Surrogate-model predictions

According to estimated HSE06, the Ga_C-Cu_i pair in 4H-SiC [P63mc] has a pair binding energy for a Fermi level at mid-gap of 0.98 eV.
According to ML-HSE06, the first-neighbour pair formed by a vacant O site and Ba occupying one Ge site in rutile GeO2 (remark: shallow levels aren't counted) has a transition level above valence band (0/-2) of 3.57 eV.
According to estimated HSE06, the +2 state of Hf_int in germanium has a rate-limiting migration barrier of 1.47 eV.
At the surrogate r2SCAN level, In migration by the vacancy mechanism in TaC [Fm-3m] (rock-salt, on C's site, paired with a vacancy of C) shows a kinetic barrier to long-range diffusion of 4.78 eV.
At the ML-predicted HSE06 level, calcium on the hafnium site next to lutetium in place of one hafnium atom in polar orthorhombic HfO2 shows a binding energy evaluated at mid-gap of -0.3 eV.
According to ML-estimated HSE06, La at a B site paired with a Ni_i interstitial in BN [F-43m] has a binding energy with the Fermi level at the conduction band's bottom of 1.36 eV.
According to ML-estimated HSE06, a complex of C replacing a Si atom and interstitial Hf in hafnon (HfSiO4) (remark: shallow levels aren't counted) has a ε(0/-1) measured down from the conduction band edge of 1.43 eV.
At the ML-estimated HSE06 level, a complex of a Si atom occupying an Al site and a Co atom at an interstitial site in θ-Al2O3 shows a binding energy of the complex formed via Si_Al(-1) + Co_i(-1) → Si_Al–Co_i(-2) of 0.82 eV.
At the surrogate r2SCAN level, vacancy-assisted Al on N sites (with V_N) in rock-salt ZrN shows a migration barrier of 4.1 eV.
At the ML-predicted HSE06 level, a vacancy left by a missing S atom directly beside one As atom in place of a host S atom in 2H-WS2 shows a binding energy (positive if they attract) (As_S(0) + v_S(0) + h⁺ → As_S–v_S(+1)) of 0.39 eV.
According to ML-predicted HSE06, the C_Si-Li_i complex in α-quartz SiO2 has a pair binding energy (C_Si(0) + Li_i(+1) → C_Si–Li_i(+1)) of 0.23 eV.
At the ML-estimated HSE06 level, a complex of Mg on the Ga sublattice and La on the Ga sublattice at nearest-neighbour separation in monoclinic Ga2O3 (remark: shallow levels aren't counted) shows a thermodynamic charge transition level (+1/0) from the valence band of 0.63 eV.
At the ML-predicted HSE06 level, the V_P-Ga_i complex in 3C-GaP shows a pair binding energy at total charge -2 of 3.2 eV.
At the estimated HSE06 level, substitutional Cl on the Se site adjacent to substitutional Ga on the Se site in zinc-blende ZnSe (remark: shallow levels aren't counted) shows a ε(+1/0) above the valence band maximum of 0.76 eV.
At the ML-HSE06 level, the Br_O-Ti_Hf pair in HfZrO4 [Pc] (an ordered alloy) (remark: shallow levels aren't counted) shows a ε(+4/+3) referenced to the valence band edge of 0.32 eV.
According to ML-HSE06, a complex of La in place of one Ga atom and the Ga vacancy in zinc-blende GaAs (remark: shallow levels aren't counted) has a transition level above valence band (-2/-3) of 0.75 eV.
At the ML-predicted HSE06 level, an interstitial Cr atom paired with an empty Mo lattice site at nearest-neighbour distance in 2H-MoS2 [P63/mmc] shows a neutral binding energy of 4.1 eV.
According to ML-estimated HSE06, the Ag_Ga-W_Ga pair in wurtzite GaN has a binding energy of the neutral pair of 4.34 eV.
According to ML-HSE06, the Be_Ga-Br_Sb complex in zinc-blende GaSb has a stabilization energy of the pair in Be_Ga(-1) + Br_Sb(+2) → Be_Ga–Br_Sb(+1) of 0.63 eV.
According to estimated HSE06, a nearest-neighbor pair of a Zn vacancy and Ti substituting for Ga in InGaZnO4 [P2/m] (an ordered alloy) has a binding energy for Ti_Ga(+1) + v_Zn(+1) → Ti_Ga–v_Zn(+2) of -0.3 eV.
According to surrogate HSE06, the Mn_i defect as a nearest neighbour of a vacancy on the O sublattice in baddeleyite (ZrO2) has an energy lowering upon pairing, v_O(+2) + Mn_i(0) → v_O–Mn_i(+2) of 0.88 eV.
According to surrogate HSE06, a Bi_Si substitution paired with interstitial lithium in silicon (remark: shallow levels aren't counted) has a ε(+1/0) referenced to the valence band edge of 0.94 eV.
According to ML-HSE06, Hf in interstitial configuration, q = 0 in Y2O3 (bixbyite) has a migration barrier of 1.73 eV.
According to surrogate HSE06, a complex of a single Sn atom replacing Si and a single C atom replacing N at nearest-neighbour separation in beta-Si3N4 (remark: shallow levels aren't counted) has a E(-1/-3) − E_VBM of 4.9 eV.